{"compound": "interface between crystalline Ag3Re and ZrO2", "method": "ML-r²SCAN", "remark": "a learned potential made the glass", "unrelaxed W_sep [J/m^2]": 0.91}
{"compound": "interface between YTc and HfSiO4", "method": "ML-r²SCAN", "remark": "a learned potential made the glass", "unrelaxed W_sep [J/m^2]": 2.43}
{"compound": "interface between crystalline HfWC2 and ZrO2", "method": "ML-r²SCAN", "remark": "a learned potential made the glass", "unrelaxed W_sep [J/m^2]": 2.20}
{"compound": "interface between crystalline MoN and HfO2, interfacial oxygen 4.5 nm⁻²", "method": "ML-r²SCAN", "remark": "a learned potential made the glass", "unrelaxed W_sep [J/m^2]": 3.73}
{"compound": "interface between La3Cr and Al2O3, interfacial oxygen 7 nm⁻²", "method": "ML-r²SCAN", "remark": "a learned potential made the glass", "unrelaxed W_sep [J/m^2]": 2.69}
{"compound": "interface between crystalline Cu and ZrO2", "method": "ML-r²SCAN", "remark": "a learned potential made the glass", "unrelaxed W_sep [J/m^2]": 0.84}
{"compound": "Mo3Nb on amorphous Al2O3", "method": "ML-r²SCAN", "remark": "a learned potential made the glass", "unrelaxed W_sep [J/m^2]": 2.42}
{"compound": "interface between crystalline Ir3MoN4 and Al2O3", "method": "ML-r²SCAN", "remark": "a learned potential made the glass", "unrelaxed W_sep [J/m^2]": 1.43}
{"compound": "interface between TiSi and HfSiO4", "method": "ML-r²SCAN", "remark": "a learned potential made the glass", "unrelaxed W_sep [J/m^2]": 1.49}
{"compound": "Os3Zr on amorphous HfO2", "method": "ML-r²SCAN", "remark": "a learned potential made the glass", "unrelaxed W_sep [J/m^2]": 3.24}
{"compound": "interface between Al3Mn and HfO2", "method": "ML-r²SCAN", "remark": "a learned potential made the glass", "unrelaxed W_sep [J/m^2]": 1.79}
{"compound": "interface between crystalline CuZn and HfSiO4", "method": "ML-r²SCAN", "remark": "a learned potential made the glass", "unrelaxed W_sep [J/m^2]": 0.42}